ML-r2SCAN predicts that AgPdZn (Pnma, #62) has a phonon band center of 125 cm⁻¹.